Cu3Au(111)/orthorhombic perovskite-type YAlO3(100) was studied in ML-r2SCAN+rVV10 (remark: this method failed a lab check), where its interface separation energy equals 1.12 J/m2.